Machine-learning estimates for known or invented materials (not calculations):

Crystal  Space group  System  Method  Lattice thermal conductivity without isotope scattering [W/(m·K)]
AlNiBaF7  C2/c, no. 15  calculated at 300 K  ML-r2SCAN+U  1.97